## Na3Ni2SbO6 in Cmc21
ML-HSE06 results
ε_∞: 3.42